Estimates, from a fitted model

For each compound: ML-estimated volume per atom V₀ [Å³]; ML-estimated point of fusion [K]; ML-estimated formation enthalpy [eV/atom]; ML-estimated Debye temperature Θ_D [K]
TaH<sub>4</sub>Ni<sub>2</sub>CS<sub>3</sub>N | 13.09 910 -0.42 304
YMgAl (P-62m) | 23.4 1300 -0.38 409
NiH<sub>6</sub>BrN<sub>2</sub> | 10.72 610 -0.40 293
CsNbH<sub>8</sub>W<sub>2</sub>O<sub>8</sub> | 11.60 760 -1.38 264
MnGa<sub>6</sub> | 17.73 680 -0.10 324
Na<sub>3</sub>V<sub>2</sub>S<sub>11</sub> | 22.2 760 -0.81 243
Ca<sub>4</sub>Nd<sub>2</sub>AgAuO<sub>9</sub> | 14.35 1800 -2.69 375
Ba<sub>3</sub>ZrMn<sub>4</sub>Br<sub>12</sub> | 30.3 970 -1.77 154
Y<sub>3</sub>Ga<sub>3</sub>Ag<sub>2</sub>S<sub>10</sub> | 21.8 1300 -1.39 272
CoH<sub>2</sub>C<sub>2</sub>ClN<sub>3</sub> | 12.73 630 -0.09 303
Mn(PF<sub>6</sub>)<sub>2</sub> | 13.92 370 -2.79 221
CoF<sub>6</sub>Ni | 11.59 860 -2.04 379
LaYb<sub>2</sub>Te<sub>2</sub>S<sub>26</sub> | 26.6 680 -0.52 193
Tl4PdBr6 | 31.7 590 -0.77 106
Ba<sub>2</sub>SnH<sub>2</sub>O<sub>5</sub> | 14.08 1400 -2.25 309
Na2Rb2Al10O17 | 12.88 1800 -3.17 533